# Properties predicted by machine learning for real and hypothetical materials (not first-principles results)

Within ML-r2SCAN meta-GGA, NbPd2U (Pnma, no. 62) is found to have a largest spin magnetic moment in an atom-centered sphere of 2.18 Bohr magnetons.
IrY3 (Cmcm, no. 63) was studied in ML-r2SCAN meta-GGA, where its density of states at the Fermi energy equals 0.98 per eV per atom.